Machine-learning estimates for materials that may not exist (not simulated directly):

With ML-DFT-r2SCAN, we obtain for Mn3Cd2O5 [P212121] an elastic tensor component C13 of 98 GPa. With ML-DFT-r2SCAN, we obtain for Zr3CoNiZnGe3 [P-6] an elastic tensor component C13 of 103 GPa. Calculations on Nb2Mo2C3 [Pmn21] with ML-DFT-r2SCAN yield an elastic tensor component C13 of 185 GPa. Calculations on YCoNiSb2 [P4/nmm] with ML-DFT-r2SCAN yield an elastic tensor component C13 of 89 GPa. With ML-DFT-r2SCAN, we obtain for Mn5NbIn [P-1] an elastic tensor component C13 of 38 GPa. Calculations on MnNi9Al2 [P4/mmm] with ML-DFT-r2SCAN yield an elastic tensor component C13 of 162 GPa. With ML-DFT-r2SCAN, we obtain for Y6Sc8Sn6Bi9Ir6 [P63/mmc] an elastic tensor component C13 of 50 GPa. With ML-r2SCAN+U, we obtain for BaYFeNiO5 [P4/nmm] an elastic tensor component C13 of 87 GPa.